Rough figures, taken from calculations and perturbed at random

Compound  Space group  System  Theory  Remark  Result
alpha-aluminium oxide  R-3c  aluminum-site calcium adjacent to aluminum-site carbon  approximate HSE  -  transition level below conduction band (-1/-2) 2.89 eV
alpha-quartz GeO2  P3121  Y on Ge's site  approximate HSE  Y_Ge can rearrange into a lower defect  transition level above valence band (0/-1) 1.5 eV
magnesium monoxide  Fm-3m  magnesium-site titanium adjacent to magnesium-site lithium  approximate HSE  -  binding energy (positive if they attract) (Li_Mg(-1) + Ti_Mg(+1) → Li_Mg–Ti_Mg(0)) 0.65 eV
α-gallium mononitride  -  vacancy on the nitrogen sublattice adjacent to gallium-site scandium  approximate HSE  -  transition level above valence band (+1/0) 2.92 eV
ordered Si0.5Ge0.5  F-43m  interstitial zinc diffusion, ordered zinc-blende, 2+ charge state  approximate HSE  -  migration barrier (in all three dimensions) 0.68 eV
α-quartz SiO2  P3221  C on O's site next to Zr on Si's site  approximate HSE  -  binding energy (positive if they attract) (between neutral defects) -0.15 eV
4H-carborundum  P6_3mc  interstitial oxygen atom adjacent to silicon-site germanium  approximate HSE  -  transition level above valence band (+1/0) 0.05 eV
diamond cubic elemental silicon  -  interstitial oxygen atom adjacent to a gold substitutional  approximate HSE  -  binding energy (positive if they attract) (between neutral defects) 0.58 eV